Machine-learning estimates, not calculations

Formula	Theory	Remark	Work per unit area to separate the interface into two free surfaces [J/m^2]
Ge2Sb2Te5(0001)/Bi2Te3(0001)	ML-estimated r²SCAN+rVV10	-	0.31
YScO3(110)/trigonal GeO2(10-10)	ML-estimated r²SCAN+rVV10	-	2.32
BaO(100)/Si(110)	ML-estimated r²SCAN+rVV10	-	0.97
YIr2(111)/PbF2(111)	ML-estimated r²SCAN+rVV10	this method failed a lab check: work of separation	1.8